Machine-learning estimates for materials that may not exist (not calculations).

At the ML-r²SCAN level, rhombohedral sodium hexanitroiridate(III) (space group R-3m, No. 166) shows a low-frequency dielectric constant of 5.41. According to ML-r²SCAN, a Ni$_3$Si/BP(110) Schottky contact has an areal energy density of the interface of 1.74 J m-2. At the ML-r²SCAN level, the neutral carbon vacancy in monoclinic ThC$_2$O$_6$ (space group C2/c, No. 15) (μ_C at the C-rich limit) shows a formation energy E$_f$ of 6.63 eV. At the ML-r²SCAN level, the (100) surface of ScBe13 (space group Fm-3c) shows a *CO adsorption energy ΔE from r2SCAN of -2.54 eV.